Estimated by a model fitted to DFT

formula & space group & system & theory & remark & result \\
\hline
Cd1 Te1 & - & C_{Cd}-Fe_{i} complex & surrogate DFT-HSE06 & shallow levels aren't counted & trap level E_t − E_v (3+/2+) 0.15 eV \\
antiferrodistortive SrTiO3 & - & Cd_{Sr}-Fe_{Sr} complex & surrogate DFT-HSE06 & - & complex binding energy (Fermi level at the host's own trapped hole's level, positive means attraction) 0.12 eV \\
O1 Zn1 & - & Ge_{Zn}-In_{Zn} complex & ML-predicted DFT-HSE06 & shallow levels aren't counted & trap level E_t − E_v (3+/2+) 1.89 eV \\
hexagonal La2O3 & P-3m1 & Mg_{La}-Y_{La} complex & ML-predicted DFT-HSE06 & shallow levels aren't counted & trap level E_t − E_v (+/-) 0.82 eV \\
wurtzite AlN & P63mc & As on N's site next to interstitial N & ML-predicted DFT-HSE06 & shallow levels aren't counted & trap level E_t − E_v (2+/+) 1.62 eV \\
monoclinic HfO2 & - & Al_{Hf}-Vac_{Hf} complex & ML-predicted DFT-HSE06 & - & complex binding energy (Al_{Hf}[-] + Vac_{Hf}[2-] -> (Al_{Hf}–Vac_{Hf})[3-], positive means attraction) 0.76 eV \\
Si & - & Li_{i}-Na_{i} complex & surrogate DFT-HSE06 & shallow levels aren't counted & trap level E_t − E_v (2+/0) 0.98 eV \\
Se1 Zn1 & - & diffusion of Zn-site Fe via Zn vacancies, charge state -1 & ML-predicted DFT-r2SCAN & - & migration barrier 1.35 eV \\